Rough figures, taken from calculations and perturbed at random

Within approximate DFT-HSE06, migration of the Co interstitial in InP in #216 (zinc-blende, q = +1, unpaired electrons: 2) (remark: The search reached its limit of time before it had tried every likely hop, so a lower path is likelier than usual) is found to have a migration energy (E_m) for three-dimensional transport of 0.36 eV.

Migration of the W interstitial in Si in #227 (diamond-cubic, q = 0) was studied in approximate DFT-r2SCAN (remark: At the highest saddle the closed shell isn't the lowest electronic state; If the spin changes on the way, to 2 unpaired electrons, the barrier in r2SCAN could be as low as 2.33 eV; If the spin changes on the way, to 2 unpaired electrons, the barrier in HSE06 could be as low as 2.27 eV; If the spin changes on the way, to 4 unpaired electrons, the barrier in r2SCAN in the smaller cell could be as low as 2.49 eV), where its migration energy (E_m) for three-dimensional transport equals 2.58 eV.

Within approximate DFT-r2SCAN, migration of the H interstitial in In2O3 in #206 (bixbyite, q = +1) is found to have a migration energy (E_m) for three-dimensional transport of 1.03 eV.